Surrogate-model predictions

Compound	Symmetry	Case	Theory	Migration barrier [eV]
monoclinic O2Zr	-	Mo hopping between interstitial positions, triply positive	ML-estimated DFT (r2SCAN)	2.42
bulk 2H-S2W	-	Pd hopping between interstitial positions, singly positive	ML-predicted hybrid DFT (HSE06)	0.75
bixbyite In2O3	-	As hopping between interstitial positions, singly positive	surrogate DFT (r2SCAN)	1.24
monoclinic HfO2	-	Ru hopping between interstitial positions, triply positive	estimated DFT (r2SCAN)	3.32
ZnSe	F-43m	Ni migration by the vacancy mechanism, zinc-blende, on Zn's site, paired with a vacancy of Zn, charge -3	ML-predicted DFT (r2SCAN)	1.26
zircon-type O4SiZr	-	Ag hopping between interstitial positions, doubly positive	estimated DFT (r2SCAN)	0.27
θ-Al2O3	-	Ta hopping between interstitial positions, net charge +5	ML-estimated DFT (r2SCAN)	2.32
zinc-blende CdTe	-	Hf hopping between interstitial positions, singly positive	ML-predicted DFT (r2SCAN)	1.31
3C-CSi	-	Hf hopping between interstitial positions, net charge 0	ML-predicted DFT (r2SCAN)	1.76
Ir	Fm-3m	Ag migration by the vacancy mechanism, fcc, on Ir's site, paired with a vacancy of Ir	ML-predicted DFT (r2SCAN)	2.5
bcc Nb	-	He hopping between interstitial positions	estimated DFT (r2SCAN)	0.11
garnet Al5O12Y3	-	In hopping between interstitial positions, triply positive	ML-estimated hybrid DFT (HSE06)	1.05
rutile O2Ti	-	Mo hopping between interstitial positions, net charge +6	ML-DFT (r2SCAN)	1.27
β-Ga2O3	-	W hopping between interstitial positions, singly positive	ML-estimated DFT (r2SCAN)	0.95
zircon-type HfO4Si	-	N hopping between interstitial positions, singly negative	ML-estimated hybrid DFT (HSE06)	1.46
GaP	F-43m	Pt migration by the interstitial mechanism, zinc-blende, charge 0	estimated DFT (r2SCAN)	0.65
bixbyite O3Y2	-	Co hopping between interstitial positions, triply positive	ML-predicted hybrid DFT (HSE06)	1.7
zinc-blende SZn	-	F hopping between interstitial positions, singly negative	estimated DFT (r2SCAN)	1.16
GeO2	P42/mnm	Br migration by the interstitial mechanism, rutile, charge +1	estimated DFT (r2SCAN)	0.64
orthorhombic F3Y	-	Be hopping between interstitial positions, doubly positive	ML-predicted hybrid DFT (HSE06)	1.04
Si	Fd-3m	Au migration by the vacancy mechanism, diamond-cubic, on Si's site, paired with a vacancy of Si, charge +1	ML-DFT (r2SCAN)	1.17
fluorite-type CaF2	-	Te hopping between interstitial positions, net charge 0	ML-predicted hybrid DFT (HSE06)	0.76
bixbyite O3Sc2	-	Ag hopping between interstitial positions, doubly positive	ML-predicted hybrid DFT (HSE06)	1.5
MgO	Fm-3m	Ag migration by the interstitial mechanism, rock-salt, charge 0	ML-predicted hybrid DFT (HSE06)	0.65